# Learned estimates of DFT results for possibly hypothetical materials (not calculations)

compound & theory & interface energy [J/m²] \\
\hline
Pd2Ga on AlSb(110) & ML-r2SCAN & 0.3 \\
Hf3Si2/CdS(10-10) & ML-r2SCAN & -0.1 \\